Q: What does ML-r2SCAN+rVV10 give for Pbam Pb3O4(100) on P63/mmc MoSe2(0001) (remark: this method failed a lab check)?
A: The interfacial work of separation is 0.3 J/m^2.